Machine-learning estimates, not calculations

- HfZrO4 (Pc), germanium-carbon pair (GeHf–CO), modeled as an ordered alloy: ML-estimated HSE06 binding energy (positive if they attract) (C_O(+4) + Ge_Hf(0) → C_O–Ge_Hf(+4)) 2.24 eV